Machine-learning estimates, not calculations

Within ML-estimated r²SCAN+rVV10, a film of TlBiTe2 (0001) on RuSb2 (110) is found to have an ideal work of separation (W_sep) of 0.5 J/m². Within ML-estimated r²SCAN+rVV10, a film of Bi (01-12) on MnF2 (100) (remark: this method failed a lab check: work of separation) is found to have an ideal work of separation (W_sep) of 0.3 J/m². Within ML-estimated r²SCAN+rVV10, a film of RuO2 (100) on Ir (110) is found to have an ideal work of separation (W_sep) of 2.9 J/m². R-3m Bi(01-12) on R-3m RbPrSe2(10-14) was studied in ML-estimated r²SCAN+rVV10 (remark: this method failed a lab check: work of separation), where its ideal work of separation (W_sep) equals 0.5 J/m². Within ML-estimated r²SCAN+rVV10, NiAl (110) deposited on MoB2 (10−14) (remark: this method has passed no lab check, and failed one on pairs that react) is found to have a separation work of 3.2 J/m². a film of In4Sn3O12 (001) on Li3Sb (111) was studied in ML-estimated r²SCAN+rVV10, where its ideal work of separation (W_sep) equals 1.9 J/m². Within ML-estimated r²SCAN+rVV10, a film of hexagonal CdSe (0001)B on WSe2 (0001) is found to have an ideal work of separation (W_sep) of 0.3 J/m². Within ML-estimated r²SCAN+rVV10, a film of MoSi2 (110) on MoO3 (100) (remark: this method failed a lab check: work of separation) is found to have an ideal work of separation (W_sep) of 1.5 J/m². a film of Ni3P (110) on Ni3Sn4 (100) was studied in ML-estimated r²SCAN+rVV10, where its ideal work of separation (W_sep) equals 2.8 J/m². F-43m TmNiSb(100) on Fm-3m SrS(100) was studied in ML-estimated r²SCAN+rVV10, where its ideal work of separation (W_sep) equals 1.5 J/m². Pnma Ir2Si(010) on R-3c InF3(10-14) was studied in ML-estimated r²SCAN+rVV10 (remark: this method failed a lab check: work of separation), where its ideal work of separation (W_sep) equals 1.4 J/m². a film of V3B2 (100) on V8N (110) was studied in ML-estimated r²SCAN+rVV10, where its ideal work of separation (W_sep) equals 6.2 J/m². Within ML-estimated r²SCAN+rVV10, a film of Ni3Se2 (10-11) on B13C2 (01-15) is found to have an ideal work of separation (W_sep) of 2 J/m². Within ML-estimated r²SCAN+rVV10, P4/mmm BaNb7O9(001) on Fd-3m MgAl2O4(100) (remark: this method failed a lab check: work of separation) is found to have an ideal work of separation (W_sep) of 1.9 J/m². a film of ZrRu (111) on AuZn (110) was studied in ML-estimated r²SCAN+rVV10, where its ideal work of separation (W_sep) equals 3.6 J/m². Within ML-estimated r²SCAN+rVV10, a film of BaAg2 (011) on Cr2AlC (0001) is found to have an ideal work of separation (W_sep) of 2.1 J/m². Ir (001) deposited on LaScO3 (010) was studied in ML-estimated r²SCAN+rVV10 (remark: this method failed a lab check: a work of adhesion's change between two substrates), where its separation work equals 1.6 J/m². Within ML-estimated r²SCAN+rVV10, a film of ZrSiS (001) on ferroelectric orthorhombic HfO2 (110) (remark: this method failed a lab check: work of separation) is found to have an ideal work of separation (W_sep) of 0.6 J/m². a film of SrZn2P2 (10-11) on KMgF3 (100) was studied in ML-estimated r²SCAN+rVV10, where its ideal work of separation (W_sep) equals 0.7 J/m². Within ML-estimated r²SCAN+rVV10, a film of Nb2AlC (0001) on SiC (111)B (F-43m) (remark: this method failed a lab check: work of separation) is found to have an ideal work of separation (W_sep) of 5.9 J/m². Within ML-estimated r²SCAN+rVV10, a film of LaRh (010) on Ir2Si (001) is found to have an ideal work of separation (W_sep) of 3.1 J/m². a film of TbMg (100) on BeO (10-10) was studied in ML-estimated r²SCAN+rVV10 (remark: this method failed a lab check: work of separation), where its ideal work of separation (W_sep) equals 1.4 J/m². a film of YSi (010) on ThN (110) was studied in ML-estimated r²SCAN+rVV10, where its ideal work of separation (W_sep) equals 1.9 J/m². a film of Cs (100) on CoO (100) was studied in ML-estimated r²SCAN+rVV10 (remark: this method failed a lab check: work of separation), where its ideal work of separation (W_sep) equals 0.4 J/m². a film of Ru (0001) on Si2N2O (110) was studied in ML-estimated r²SCAN+rVV10 (remark: this method failed a lab check: work of separation), where its ideal work of separation (W_sep) equals 2.4 J/m². Within ML-estimated r²SCAN+rVV10, a film of Nb5Si3 (100) on LiI (111) (remark: this method failed a lab check: work of separation) is found to have an ideal work of separation (W_sep) of 0.9 J/m². Within ML-estimated r²SCAN+rVV10, Fm-3m KI(100) on R-3 CaMgC2O6(10-14) is found to have an ideal work of separation (W_sep) of 0.4 J/m². a film of NbRu (101) on Y4C5 (010) was studied in ML-estimated r²SCAN+rVV10, where its ideal work of separation (W_sep) equals 3.7 J/m². Within ML-estimated r²SCAN+rVV10, a film of Hf3AlN (001) on VTc (111) is found to have an ideal work of separation (W_sep) of 4.2 J/m². Within ML-estimated r²SCAN+rVV10, Ni (001) deposited on TiSi (110) (remark: this method has passed no lab check, and failed one on pairs that react) is found to have a separation work of 4.5 J/m². a film of HfC (100) on Ir3Si (001) was studied in ML-estimated r²SCAN+rVV10, where its ideal work of separation (W_sep) equals 3.8 J/m². Within ML-estimated r²SCAN+rVV10, a film of TiAl3 (001) on ZnGeAs2 (110) (remark: this method failed a lab check: work of separation) is found to have an ideal work of separation (W_sep) of 2.2 J/m².